Values estimated by a neural network for known or invented materials:

[ML-r²SCAN] Ce-Au-Al compound CeAu2Al2 (P4/nmm): K0 = 103 GPa